Q: What does ML-r2SCANh give for Ca2Si2As3P (space group C2)?
A: The static dielectric constant is 16.7.

Q: What does ML-r2SCAN give for a-Hf0.55Zr0.45O1.286N0.476 (remark: a learned potential made the glass)?
A: The static dielectric constant is 24.9.

Task: estimate the ML-r2SCAN result for Al1 Cu1 Pd2 (space group P4/mmm).
Answer: plasma frequency 5.59 eV

Q: What does ML-r2SCAN on a learned potential's paths give for O vacancy (V_O) diffusion in Bi7 Cs1 O9 (space group P4/mmm) (path: the easiest)?
A: The migration barrier is 0.64 eV.

Task: estimate the ML-r2SCAN+rVV10 result for Cu2 S4 Sn1 Tl2 (space group Fmm2).
Answer: shear modulus 16.7 GPa

Task: estimate the ML-r2SCAN+rVV10 result for the (210) surface of HgZn3S4 (space group P-43m).
Answer: surface energy 0.76 J/m2

Q: What does ML-r2SCAN with HSE06's shift give for a-(Al2O3)0.381(TiO2)0.507(La2O3)0.112 (remark: a learned potential made the glass; this method failed a lab check)?
A: The predicted Tauc gap is 4.43 eV.

Task: estimate the ML-r2SCAN result for Ba1 O8 V2 Zn2 (space group R-3) (for T = 300 K).
Answer: isotopically pure lattice thermal conductivity 2.22 W/(m K)